Estimates, from a fitted model

For each compound: ML-estimated work function [eV]; ML-estimated enthalpy of formation [eV/atom]; ML-estimated thermal conductivity [W/m·K]
Ni$_{2}$O: 4.8 -0.62 23.9
Sr$_{7}$Si$_{3}$B$_{12}$: 2.4 -0.45 8.8
Mg2Ge0.87Si0.13: 4.3 -0.34 4.08
Si$_{2}$Pt: 4.8 -0.44 30.1
La$_{0.34}$Ca$_{0.66}$B$_{6}$: 2.6 -0.45 29.5
Sr$_{0.9}$La$_{0.1}$B$_{6}$: 2.9 -0.47 19.5
ZnCuS$_{0.8}$Se$_{1.2}$ (space group R-3m, No. 166): 5.5 -0.55 6.8